Output of a DFT surrogate (not simulated directly):

Au(111)/wolframite-structured ZnWO4(010) interface
functional: ML-r2SCAN+rVV10
remark: this method failed a lab check
work of separation: 0.6 J m-2